Formula; Theory; Result
Al0.8125Ga0.1875As0.1875Sb0.8125/In0.4375Al0.125Ga0.4375P heterojunction on a (001) In0.375Ga0.625As substrate; ML-HSE06 + spin-orbit coupling; predicted band gap Eg of In0.4375Al0.125Ga0.4375P 1.7 eV
Hg0.125Zn0.875S0.25Te0.75/AlSb0.8125As0.1875 heterojunction on a (110) In0.25Ga0.75As substrate; ML-HSE06 + spin-orbit coupling; predicted band gap Eg of AlAs0.1875Sb0.8125 0.9 eV